Machine-learning estimates, not calculations

Ir(111) on a MoSi2(001) substrate by estimated r²SCAN+rVV10 (remark: this method has passed no lab check, and failed one on pairs that react) -> work of separation 4.8 J/m^2
bcc Li(100) with a tetragonal InBi(001) overlayer by estimated r²SCAN+rVV10 -> work of separation 1.3 J/m^2
TaN(10-11) (P-6m2) with a cubic TiIr3(100) overlayer by estimated r²SCAN+rVV10 -> work of separation 5.4 J/m^2
fcc Ag(100) with a hexagonal Nb3Se4(10-10) overlayer by estimated r²SCAN+rVV10 -> work of separation 1.2 J/m^2
tetragonal SrNb4O6(001) with a hexagonal WN(10-10) overlayer by estimated r²SCAN+rVV10 -> work of separation 2.3 J/m^2
trigonal MgI2(0001) with a monoclinic Ni3Sn4(100) overlayer by estimated r²SCAN+rVV10 (remark: this method failed a lab check: work of separation) -> work of separation 0.5 J/m^2
Im-3m W(100) on Pnma SrHfO3(101) by estimated r²SCAN+rVV10 (remark: this method failed a lab check: work of separation) -> work of separation 2.1 J/m^2
orthorhombic OsP2(001) with a tetragonal FeNi(101) overlayer by estimated r²SCAN+rVV10 (remark: this method failed a lab check: work of separation) -> work of separation 3.5 J/m^2